Machine-learning estimates, not calculations

| compound | method | remark | result |
|---|---|---|---|
| Fm-3m CrN(100) on Fm-3m CaS(100) | surrogate r2SCAN+rVV10 | - | work of separation (WoS) 0.7 J/m² |
| cubic BaMoO3 (100) on top of orthorhombic OsAs2 (010) | surrogate r2SCAN+rVV10 | this method failed a lab check: work of separation | work of separation (WoS) 1.3 J/m² |
| film of Pt (111) on Nb2O5 (110) (B-type pentoxide type) | surrogate r2SCAN+rVV10 | this method failed a lab check: a work of adhesion's change between two substrates | interfacial cleavage energy 1.1 J/m² |
| PbFCl-type BaHCl (001) on top of hexagonal BeO (10-10) | surrogate r2SCAN+rVV10 | - | work of separation (WoS) 0.8 J/m² |
| AlB2-type YbSi2 (11-20) on top of cubic V3Sb (100) | surrogate r2SCAN+rVV10 | - | work of separation (WoS) 2.7 J/m² |
| cubic MgAu (111) on top of tetragonal CoPt (100) | surrogate r2SCAN+rVV10 | - | work of separation (WoS) 3 J/m² |
| orthorhombic V3B4 (110) on top of orthorhombic Pb2OClF (111) | surrogate r2SCAN+rVV10 | this method failed a lab check: work of separation | work of separation (WoS) 1.7 J/m² |
| hexagonal LaCu2 (0001) on top of cubic Rb2Se (111) | surrogate r2SCAN+rVV10 | this method failed a lab check: work of separation | work of separation (WoS) 0.5 J/m² |